Estimated by a model fitted to DFT

Task: estimate the ML-predicted r2SCAN result for interstitial Zr diffusion in tungsten disulfide (WS2) in P63/mmc, hexagonal (bulk 2H, charge state +2).
Answer: migration barrier 1.57 eV

Q: What does ML-estimated r2SCAN give for interstitial Co diffusion in lanthanum oxide (La2O3) in P-3m1, trigonal (hexagonal, charge state +3)?
A: The migration barrier is 1.48 eV.